Estimates for ideal, clean interfaces

- P21/m TaS3(10-1) on Pnma NiSi(001): ML-estimated r2SCAN+rVV10 work of separation W<sub>sep</sub> 1.2 J/m²
- tetragonal MoSi<sub>2</sub>(110)/orthorhombic NiB(111): ML-estimated r2SCAN+rVV10 work of separation W<sub>sep</sub> 3.2 J/m²
- rhombohedral NiS(02-21)/hexagonal NbN(10-10): ML-estimated r2SCAN+rVV10 work of separation W<sub>sep</sub> 0.9 J/m²
- tetragonal Pd<sub>4</sub>S(100)/orthorhombic Ni<sub>2</sub>Si(001): ML-estimated r2SCAN+rVV10 work of separation W<sub>sep</sub> 4.2 J/m²
- Cu3Au(111) on MoSi2(001) (molybdenum disilicide structure): ML-estimated r2SCAN+rVV10 (remark: this method has passed no lab check, and failed one on pairs that react) work of separation W<sub>sep</sub> 3.1 J/m²
- orthorhombic V<sub>6</sub>Si<sub>5</sub>(011)/cubic ScRh<sub>3</sub>(110): ML-estimated r2SCAN+rVV10 work of separation W<sub>sep</sub> 4.7 J/m²
- cubic YSe(100)/rhombohedral AlF<sub>3</sub>(11-20): ML-estimated r2SCAN+rVV10 (remark: this method failed a lab check: work of separation) work of separation W<sub>sep</sub> 0.8 J/m²
- orthorhombic ScGe(001)/rhombohedral Ni<sub>3</sub>C(10-14): ML-estimated r2SCAN+rVV10 work of separation W<sub>sep</sub> 3.7 J/m²